Estimated by a model fitted to DFT

Calculations on hexagonal TaB2(10-11) on an orthorhombic SrRuO3(010) substrate with ML-predicted r2SCAN+rVV10 yield a separation work of 2.99 J/m2.
With ML-predicted r2SCAN+rVV10, we obtain for I4/mmm TiAl3(112) on Fm-3m SrTe(100) (remark: this method failed a lab check: work of separation) a separation work of 0.7 J/m2.